ML-HSE06 gives a missing barium atom in Ba2Al2Se5 (No. 41) (remark: further charges may be stable) a (0/-) CTL above the VBM of 0.77 eV. ML-r²SCAN+rVV10 predicts that KSrBO3 (No. 194) has a shear modulus G of 26.3 GPa. ML-r2SCAN predicts that Y4AlRu3Pt5 (No. 15) has a shear modulus G of 57 GPa. ML-r²SCAN+rVV10 predicts that monolayer Bi2Te3 on In(101) has an ideal work of separation (unrelaxed) of 0.46 J/m^2. ML-HSE06 gives Ru3CrO6 (No. 148) an ε∞ of 10.2. ML-HSE06 predicts that tetragonal dimagnesium cobalt pentahydride has an estimated bandgap of 1.29 eV. ML-r2SCAN predicts that YNi4In6 (No. 121) has a formation energy per atom of -0.32 eV per atom. ML-r²SCAN+rVV10 with HSE06 band edges gives monolayer ZrNCl supported on Sn(101) (remark: this method failed a lab check) a φBn of 0.18 eV. ML-r2SCAN gives Sn3Ga2N4 (No. 15) a total (electronic + ionic) dielectric constant of 23.6. ML-r²SCAN+rVV10 gives P-62m TaN(11-20) on Pn-3m Ag2O(110) (remark: this method failed a lab check) a work of separation of 1.49 J/m^2. ML-r²SCAN+rVV10 predicts that K6AgAsW3S15 (No. 2) has a mh of 6.3 m0. ML-r²SCAN+rVV10 predicts that a cubic CoAl(100)/cubic Si(100) junction (remark: this method failed a lab check) has a work of separation of 5.20 J/m^2. ML-HSE06 gives RbMgTlCl4 (No. 2) an estimated bandgap of 5.27 eV. ML-r²SCAN+rVV10 gives the (110) facet of MgCd2Sb6 (No. 98) an ionization energy of 4.64 eV. ML-r2SCAN predicts that MgBe2Te3 (No. 152) has an effective mass of electrons of 0.47 m0. ML-r2SCAN gives W7Ir (No. 38) an electrical resistivity at 300 K of 12.3 μΩ cm. ML-r2SCAN predicts that the (001) surface of Hf15Ta2Mn9Tc7Au7 (I4/mmm) has an E_surf of 1.26 J/m^2. ML-HSE06 gives the (101) facet of Cs4KTlTi2O7 (No. 4) (from the bulk band edges) an ionization energy of 4.11 eV. ML-r2SCAN predicts that the (0001) facet of LaPtAl4 (No. 162) has a work function φ of 3.08 eV. ML-r²SCAN+rVV10 predicts that amorphous La39Si33Al28 oxide (remark: a learned potential made the glass) has a tensile modulus of 84 GPa. ML-r²SCAN+rVV10 predicts that a hexagonal TiB2(0001)/α-W(111) junction, fit 3 (remark: this method failed a lab check) has a work of separation of 5.70 J/m^2. ML-r2SCAN gives La3Cu2Ga4 (No. 12) a bulk modulus of 68 GPa. ML-r2SCAN predicts that Li3PaSe4 (No. 13) has an effective mass of electrons of 18.4 m0. ML-r²SCAN+U gives Pb2Lu2Bi4O11 (No. 8) an ε∞ of 5.84. ML-r²SCAN+rVV10 gives amorphous 83.7HfO2·16.3B2O3 (remark: a learned potential made the glass) a material density of 7.85 g/cc. ML-r2SCAN gives NaGe3N4 (Aea2) a total (electronic + ionic) dielectric constant of 10.2. ML-r²SCAN+rVV10 predicts that a-Zr0.75Y0.25O1.659N0.144 (remark: a learned potential made the glass) has a material density of 5.41 g/cc. ML-r²SCAN+rVV10 predicts that bilayer CuSe2Te (remark: this method failed a lab check) has a work of separation of 0.402 J/m^2. ML-HSE06 gives TaP2NCl12 (No. 15) an estimated bandgap of 4.15 eV. an ML model of a dielectric-dependent hybrid + SOC predicts that the SrxPb1−xZrO3 (x = 0.5)/KTaO3 interface on a (001) K0.5Na0.5NbO3 substrate (remark: this method failed a lab check) has a conduction-band offset (KTaO3 minus Sr0.5Pb0.5ZrO3) of -1.37 eV. an ML model of a dielectric-dependent hybrid + SOC gives the β-(InxGa1−x)2O3 (x = 0.25)/β-Al0.5In0.25Ga1.25O3 interface on a (−201) β-Al0.5In0.25Ga1.25O3 substrate (remark: this method failed a lab check) a conduction-band offset (β-Al0.5In0.25Ga1.25O3 minus β-In0.5Ga1.5O3) of 0.40 eV. ML-r2SCAN gives BeCdS2 (No. 2) an effective mass of electrons of 0.30 m0.